Surrogate-model predictions

| Crystal | Method | Remark | Work of separation [J/m²] |
|---|---|---|---|
| TiNiSn (110) (F-43m) covered by Bi2Ru2O7 (110) (Fd-3m) | surrogate r2SCAN+rVV10 | this method failed a lab check: work of separation | 3.17 |
| ZnGa2O4 (001)/Cd (0001) interface | surrogate r2SCAN+rVV10 | this method failed a lab check: a work of adhesion's change between two substrates | 0.86 |
| Mg (10-10) (P63/mmc) covered by LaRh2 (111) (Fd-3m) | surrogate r2SCAN+rVV10 | - | 2.19 |
| NbP (103) (I41md) covered by Mg (0001) (P63/mmc) | surrogate r2SCAN+rVV10 | - | 1.81 |
| P63/mmc Ti2GaN(10-10) on R3c LiNbO3(11-20) | surrogate r2SCAN+rVV10 | this method failed a lab check: work of separation | 1.66 |
| I41/amd Zr9S2(001) on I41md NbP(001) | surrogate r2SCAN+rVV10 | - | 4.17 |
| P3121 AlPO4(10-10) on P63/mmc BaNiO3(10-10) | surrogate r2SCAN+rVV10 | - | 0.97 |
| P3121 Se(10-10) on I-42d ZnGeAs2(110) | surrogate r2SCAN+rVV10 | - | 0.32 |
| SiSe2 (010) (Ibam) covered by ScAs (100) (Fm-3m) | surrogate r2SCAN+rVV10 | this method failed a lab check: work of separation | 0.32 |
| Mo3Si (110) (Pm-3n) covered by Y2C3 (110) (I-43d) | surrogate r2SCAN+rVV10 | - | 3.85 |
| P63/mmc Cr2AlC(0001) on P21/c Mg3P2O8(011) | surrogate r2SCAN+rVV10 | this method failed a lab check: work of separation | 0.81 |
| Ta2B (001) (I4/mcm) covered by TaIr3 (100) (Pm-3m) | surrogate r2SCAN+rVV10 | - | 6.72 |
| Co (111) (Fm-3m) covered by MgPd (100) (Pm-3m) | surrogate r2SCAN+rVV10 | - | 2.94 |
| In4Te3 (010) (Pnnm) covered by BN (0001) (P63/mmc) | surrogate r2SCAN+rVV10 | - | 0.19 |
| F-43m BP(111)B on P-3m1 Tm2O2S(0001) | surrogate r2SCAN+rVV10 | - | 1.56 |
| GeSe (100) (Pnma) covered by CuCrO2 (1-102) (R-3m) | surrogate r2SCAN+rVV10 | - | 0.59 |
| GeTe (110) (Fm-3m) covered by MgTe2O5 (110) (Pbcn) | surrogate r2SCAN+rVV10 | - | 0.39 |
| YRh2 (111) (Fd-3m) covered by Pt (100) (Fm-3m) | surrogate r2SCAN+rVV10 | - | 4.85 |
| MoO3 (100) (Pnma) covered by NbN (10-11) (P-6m2) | surrogate r2SCAN+rVV10 | this method failed a lab check: work of separation | 3.35 |
| P63/mmc Ti2AlC(0001) on Fm-3m Mg2Sn(111) | surrogate r2SCAN+rVV10 | this method failed a lab check: work of separation | 2.21 |
| P6222 NbGe2(10-11) on P3221 SiO2(10-10) | surrogate r2SCAN+rVV10 | this method failed a lab check: work of separation | 2.01 |
| I-42d CuGaSe2(103) on R-3c InF3(01-12) | surrogate r2SCAN+rVV10 | - | 0.81 |
| Fm-3m CaO(100) on Pnma SrCO3(101) | surrogate r2SCAN+rVV10 | - | 0.59 |
| Hf5Te4 (110) (I4/m) covered by Y2C (0001) (R-3m) | surrogate r2SCAN+rVV10 | - | 1.57 |